Rough figures, taken from calculations and perturbed at random

Calculations on Ca on Al's site next to Hf on Al's site in alpha-Al2O3 (R-3c) with approximate HSE06 yield a binding energy of the pair in charge state -1 of 0.66 eV. Calculations on Al on Ga's site next to Al on Ga's site in beta-Ga2O3 with approximate HSE06 yield a binding energy of the complex formed via Al_Ga(0) + Al_Ga(0) → Al_Ga–Al_Ga(0) of 0.07 eV. With approximate HSE06, we obtain for Ta on Hf's site next to interstitial N in monoclinic HfO2 (remark: Ta_Hf–N_i can rearrange into a lower defect; N_i(-3) can rearrange into a lower defect; the host may rearrange around N_i(-3); N_i can rearrange into a lower defect) a binding energy (positive if they attract) (Ta_Hf(-1) + N_i(-3) → Ta_Hf–N_i(-4)) of 0.14 eV. With approximate HSE06, we obtain for a vacancy of N next to a vacancy of Si in Si2N2O (Cmc21) (remark: v_N–v_Si(-2) can rearrange into a lower defect; v_N–v_Si can rearrange into a lower defect; v_N(0) can rearrange into a lower defect; v_N can rearrange into a lower defect; the host may rearrange around v_Si(-2); v_Si can rearrange into a lower defect) a reaction energy gain for v_N(0) + v_Si(-2) → v_N–v_Si(-2) of 4.47 eV.